Machine-learning estimates, not calculations

Calculations on interstitial C beside Ni replacing a Ga atom in β-Ga2O3 with ML-estimated HSE06 (remark: shallow levels aren't counted) yield an energy of the +2/+1 transition above the valence band top of 0.54 eV.
With ML-estimated HSE06, we obtain for Ag at a Si site beside Ag replacing a Si atom in silicon a Fermi-level-dependent binding energy at the conduction band's bottom of 1.51 eV.
Calculations on interstitially diffusing Re [0] in SiC (space group P63mc) (4H) with estimated HSE06 yield a migration barrier of 2.12 eV.
With surrogate HSE06, we obtain for zirconium at an aluminum site next to a copper interstitial in α-Al2O3 a binding energy (attraction positive) for Zr_Al(+1) + Cu_i(+3) → Zr_Al–Cu_i(+4) of -1.08 eV.
With ML-HSE06, we obtain for Ca at a site normally held by Hf in the first coordination shell of N occupying one O site in HfO2 (space group Pca21) (remark: shallow levels aren't counted) a -2/-3 thermodynamic level (from VBM) of 2.55 eV.
With surrogate HSE06, we obtain for a nearest-neighbor pair of interstitial C and a P_N substitution in wurtzite GaN (space group P63mc) a complex binding energy with E_F at mid-gap of 0.44 eV.
With surrogate HSE06, we obtain for the first-neighbour pair formed by the As_N substitutional defect and one Ba atom in place of a host Al atom in wurtzite AlN an energy gain upon As_N(+1) + Ba_Al(0) → As_N–Ba_Al(+1) of 1.63 eV.
With ML-estimated HSE06, we obtain for N at an interstitial site as a nearest neighbour of the Sr_In substitutional defect in bixbyite In2O3 (space group Ia-3) (remark: shallow levels aren't counted) a location of ε(+1/0) above the valence band edge of 1.8 eV.
Calculations on interstitial Cu next to a K interstitial in diamond with ML-HSE06 (remark: shallow levels aren't counted) yield a +2/+1 level, VBM-referenced of 1.99 eV.
Calculations on Fe on Zn's site next to Ga on Zn's site in wurtzite ZnO with ML-HSE06 (remark: shallow levels aren't counted) yield a transition level for +2/+1 relative to the VBM of 1.32 eV.
With surrogate HSE06, we obtain for indium substituting for silicon next to a carbon interstitial in SiGe, ordered as zinc blende (the real alloy is random) (remark: shallow levels aren't counted) a transition level below conduction band (0/-1) of 0.63 eV.
With surrogate HSE06, we obtain for the first-neighbour pair formed by a vacancy on the O sublattice and a vacant O site in monoclinic ZrO2 (remark: shallow levels aren't counted) a transition level above valence band (+2/+1) of 3.76 eV.
Calculations on a nearest-neighbor pair of an extra, interstitial nitrogen atom and scandium substituting for silicon in α-quartz SiO2 with surrogate HSE06 yield an association energy for Sc_Si(-1) + N_i(+1) → Sc_Si–N_i(0) of 1.89 eV.
With surrogate HSE06, we obtain for Y in place of one Sn atom beside substitutional Hf on the Sn sublattice in rutile SnO2 (space group P42/mnm) (remark: shallow levels aren't counted) a depth of the 0/-1 level below the CBM of 1.97 eV.
With ML-predicted HSE06, we obtain for the As_Zr-Ga_Si complex in zircon-type ZrSiO4 (remark: shallow levels aren't counted) a transition level above valence band (-2/-4) of 6.03 eV.
Calculations on the Ga_Ge-Zn_Ge pair in rutile GeO2 (space group P42/mnm) with ML-HSE06 yield a complex binding energy for total charge -1 of 0.28 eV.
With surrogate HSE06, we obtain for Al on Ti's site next to Si on Ti's site in anatase TiO2 a E_B (neutral) of 0.31 eV.
Calculations on Te on the As site beside a Mo atom occupying a Ga site in cubic GaAs with surrogate HSE06 (remark: shallow levels aren't counted) yield a ε(+1/0) − E_V of 0.76 eV.
Calculations on S(i) in the -2 charge state in InGaZnO4 (ordered crystalline) with surrogate r2SCAN yield a migration energy of 1.13 eV.
Calculations on P hopping via vacancies in NiSi2 (space group Fm-3m) (fluorite-type, on Ni's site, paired with a vacancy of Ni) with ML-r2SCAN yield a migration barrier of 2.78 eV.
Calculations on one F atom in an interstitial position next to one F atom in an interstitial position in bulk 2H-WS2 with ML-predicted HSE06 yield a neutral complex dissociation energy of -0.23 eV.
With ML-predicted HSE06, we obtain for Sr substituting for Hf as a nearest neighbour of the Lu_Hf substitutional defect in HfZrO4 (space group Pc) (an ordered alloy) a stabilization energy of the pair in Lu_Hf(-1) + Sr_Hf(+1) → Lu_Hf–Sr_Hf(0) of 0.38 eV.